Rough figures, taken from calculations and perturbed at random

When diffusion of the P(Si)-Va(Si) complex in 4H-SiC [P63mc] (q=-2, unpaired electrons: 1) is calculated with approximate r2SCAN, the migration barrier within the (0 0 1) plane is 3.53 eV.
When diffusion of the B(Ge)-Va(Ge) complex in diamond-cubic Ge [Fd-3m] (q=-1) is calculated with approximate r2SCAN (remark: At the lowest form or the saddle a carrier is only weakly bound, and spreads over much of the supercell), the migration energy (E_m) for three-dimensional transport is 2.33 eV.
When diffusion of the In(Co)-Va(Co) complex in hcp Co [P63/mmc] is calculated with approximate r2SCAN, the migration energy (E_m) for three-dimensional transport is 1.21 eV.